Machine-learning estimates for known or invented materials (not calculations)

## CuFeRh2O5 (P2_12_12_1, no. 19)
ML-r2SCAN+U and HSE06 results
ion-clamped dielectric constant: 7.95

## a-(HfO2)0.94(TeO2)0.06
ML-r2SCAN with HSE06's shift results
remark: a learned potential made the glass; this method failed a lab check
predicted optical gap E_opt from Tauc extrapolation: 4.83 eV

## orthorhombic Ag2O3 (010)/rhombohedral HgIn (01-12)
ML-r2SCAN+rVV10 results
remark: this method failed a lab check
work of separation: 4.31 J m⁻²

## K8Mn3PbBr16 (Pbcn, no. 60)
ML-r2SCAN+rVV10 results
B_0: 19.5 GPa

## Sc2Pt (Pnma), neutral Sc vacancy, Sc-rich
ML-r2SCAN results
formation energy: 2.00 eV

## bcc Ta, isolated Sb solute atom
ML-r2SCAN results
solution enthalpy referenced to the pure solute element: -0.46 eV

## Hf4Co2Ga5 (P2/m), neutral Co vacancy, Co-rich
ML-r2SCAN results
formation energy: 1.23 eV

## HfTa2ZnTe2O14 (P-1, no. 2)
ML-r2SCAN+D4 results
ε_s: 22.9

## Ag alloyed with La (T = 550 K)
ML-r2SCAN results
GB segregation free energy: -0.94 eV

## Be4B deposited on GaN (10-10)
ML-r2SCAN with HSE06 band edges results
remark: this method failed a lab check
n-type SBH: 0.67 eV

## Tl2SnCl4F2 (C2/m, no. 12)
ML-r2SCAN+rVV10 results
electron band mass: 0.72 m0

## a-Fe47B53 (mass density 2.008 g cm⁻³)
ML-r2SCAN+rVV10 results
remark: a learned potential made the glass
E: 229 GPa

## Fr2CsNi3H9 (R-3m, no. 166)
ML-HSE06 results
predicted E_g: 2.86 eV

## Zr6Mn2Fe2PdRu (R-3m, no. 166)
ML-r2SCAN results
predicted E_g: 0.00 eV

## TiN(001) on B-ended NbB2(0001) (aluminium diboride structure)
ML-r2SCAN+rVV10 results
remark: this method failed a lab check
work of separation: 2.32 J m⁻²

## amorphous Sb19As12P10Se59
ML-r2SCAN with HSE06's shift results
remark: a learned potential made the glass; this method failed a lab check
predicted optical gap E_opt from Tauc extrapolation: 1.44 eV